Machine-learning estimates, not calculations

YbHg(110) (Pm-3m) deposited on GeTe(110) (Fm-3m) by ML-predicted r²SCAN+rVV10 (remark: this method failed a lab check: work of separation) => work of separation 1.44 J/m²
Pnma Nb2C(201) on Fm-3m Pb(111) by ML-predicted r²SCAN+rVV10 => work of separation 2.37 J/m²
Pnma PtSi(100) on Pmn21 Cu2MgSiS4(010) by ML-predicted r²SCAN+rVV10 (remark: this method failed a lab check: work of separation) => work of separation 1.09 J/m²
Y₂BiO₂(103) (I4/mmm) deposited on TlSbTe₂(0001) (R-3m) by ML-predicted r²SCAN+rVV10 (remark: this method failed a lab check: work of separation) => work of separation 0.38 J/m²
YGe₃(021) (Cmcm) deposited on Ga(100) (Cmce) by ML-predicted r²SCAN+rVV10 => work of separation 1.32 J/m²
Ba₃V₂O₈(0001) (R-3m) deposited on TeO₂(101) (P4₁2₁2) by ML-predicted r²SCAN+rVV10 => work of separation 0.59 J/m²
Cr₂O₃(01-12) (R-3c) deposited on GaN(10-10) (P6₃mc) by ML-predicted r²SCAN+rVV10 => work of separation 1.56 J/m²
C(0001) (P6₃/mmc) deposited on MgF₂(110) (P4₂/mnm) by ML-predicted r²SCAN+rVV10 (remark: this method failed a lab check: work of separation) => work of separation 0.26 J/m²